Formula; Space group; System; Theory; Anharmonic phonon linewidth as a percentage of phonon frequency (weighted by heat capacity)
NdBi2O4Br; P4/mmm; at 300 K; ML-r2SCAN; 2.77
SbTe6I3; R-3c; at 300 K; ML-r2SCAN+rVV10; 3.16
ordered BeSe0.875Te0.125; F-43m, cubic; at 300 K; ML-r2SCAN; 0.32
C3Li3O9Y; Ama2, orthorhombic; at 300 K; ML-r2SCAN; 4.40
Ca2GaScSe5; Cmc2_1, orthorhombic; at 300 K; ML-r2SCAN+rVV10; 2.26
Mg4Sb2Te; I-42d, tetragonal; at 300 K; ML-r2SCAN+rVV10; 2.21
AsBaFZn; P4/nmm, tetragonal; at 300 K; ML-r2SCAN; 2.30
Ca3O10Sb2Se; P2_1, monoclinic; at 300 K; ML-r2SCAN; 5.36
NiO6Sr4; R-3c, rhombohedral; at 300 K; ML-r2SCAN+U; 1.79
La5Ti4BWO18; Ima2; at 300 K; ML-r2SCAN+U; 2.97
AgAuS3Te; P2_1/m, monoclinic; at 300 K; ML-r2SCAN; 3.30
KLaSe2; R-3m, rhombohedral; at 300 K; ML-r2SCAN+rVV10; 1.20
Ba3NSb; P6_3/mmc, hexagonal; at 300 K; ML-r2SCAN+rVV10; 4.15
Sr2Al2Cu2SiGeSe9; R3m; at 300 K; ML-r2SCAN; 4.31
ordered Al2CTe0.5S0.5; I-4, tetragonal; at 300 K; ML-r2SCAN; 0.56
Li14Na2O14Pb3; Immm, orthorhombic; at 300 K; ML-r2SCAN; 5.11
CeO7P2; P2_1/c, monoclinic; at 300 K; ML-r2SCAN; 2.63
BiI5K2O15; Aem2, orthorhombic; at 300 K; ML-r2SCAN; 5.36
CuNaSe; P4/nmm, tetragonal; at 300 K; ML-r2SCAN; 7.90
CMo7Ni8O45Sb7; P-1, triclinic; at 300 K; ML-r2SCAN+U; 1.86
Li3Nd3O12Te2; Ia-3d, cubic; at 300 K; ML-r2SCAN; 1.66
Cl2Ni3O8PbV2; Cm, monoclinic; at 300 K; ML-r2SCAN; 3.69
AgCaCrF6; C2/m, monoclinic; at 300 K; ML-r2SCAN+U; 6.25
ordered Y5Si1.5Ge1.5NO12; P-1, triclinic; at 300 K; ML-r2SCAN; 2.32